According to ML-r2SCAN, Au1 In2 Pt3 Zr2 (space group #121) has a Drude plasma frequency of 3.60 eV.

At the ML-r2SCAN level, Si3 U2 V2 (space group #12) shows a Drude plasma frequency of 1.67 eV.

At the ML-r2SCAN level, NiAlAs (space group F-43m) shows a Drude plasma frequency of 3.69 eV.

At the ML-r2SCAN level, Co1 Ga3 Rh3 Ti2 (space group #194) shows a Drude plasma frequency of 2.57 eV.

According to ML-r2SCAN, Ag2Zn2Al3 (space group C2/m) has a Drude plasma frequency of 7.22 eV.

According to ML-r2SCAN, Y2ScMn6Sn6 (space group I4/mmm) has a Drude plasma frequency of 2.00 eV.

At the ML-r2SCAN level, Au4 Bi4 Rh1 Si1 (space group #15) shows a Drude plasma frequency of 3.78 eV.

According to ML-r2SCAN, W3Ta2P2N4 (space group I4/mmm) has a Drude plasma frequency of 4.63 eV.

According to ML-r2SCAN, Ca2 Mg1 Zn6 (space group #148) has a Drude plasma frequency of 4.87 eV.

According to ML-r2SCAN, Au5 Ba1 In2 (space group #71) has a Drude plasma frequency of 4.92 eV.

According to ML-r2SCAN, Pd2AuSn4 (space group R-3m) has a Drude plasma frequency of 6.29 eV.

At the ML-r2SCAN level, iron monophosphide (FeP) (space group #63) shows a Drude plasma frequency of 1.81 eV.